Surrogate-model predictions

[estimated r2SCAN+rVV10] I41/amd Mo2N (101) deposited on R-3m BaTiF6 (11-20) (remark: this method failed a lab check: work of separation): work of separation = 1 J m⁻²
[estimated r2SCAN+rVV10] P63/mmc V2AlC (0001) deposited on Cmcm HfTe5 (010): work of separation = 2 J m⁻²
[estimated r2SCAN+rVV10] I4/mcm Hf2Si (001) deposited on Fd-3m C (111) (remark: this method failed a lab check: work of separation): work of separation = 6.3 J m⁻²
[estimated r2SCAN+rVV10] R-3m Ba3As2O8 (01-12) deposited on P-4m2 AlInP2 (100) [zincblende (110)]: work of separation = 1.4 J m⁻²
[estimated r2SCAN+rVV10] P3121 IrGe4 (0001) deposited on Im-3m Ta (100): work of separation = 4.2 J m⁻²
[estimated r2SCAN+rVV10] I41md TaP(103) on Im-3m Li(110): work of separation = 2.3 J m⁻²
[estimated r2SCAN+rVV10] Cmcm ScSi (010) deposited on Ibam Ba2ZnBi2 (011) (remark: this method failed a lab check: work of separation): work of separation = 1 J m⁻²
[estimated r2SCAN+rVV10] Im-3m W(111) on R-3m KErS2(0001) (remark: this method failed a lab check: work of separation): work of separation = 0.5 J m⁻²